Values estimated by a neural network for real and hypothetical materials:

PbSnO3/KTaO3 interface, coherently strained to (001)-oriented PbHf0.75Ti0.25O3 by an ML model of a dielectric-dependent hybrid with spin–orbit coupling (remark: this method failed a lab check) => valence band step from KTaO3 to PbSnO3 0.45 eV
Ti6BeNb2Os2C [P63/mmc], (0001) surface by ML-r2SCAN => specific surface energy 2.42 J/m2
Yb2(CN2)3 [R-3c] by ML-r2SCAN => estimated E_gap 0.44 eV
Pd2ZnBi [P4/mmm] by ML-r2SCAN => formation enthalpy -0.29 eV/atom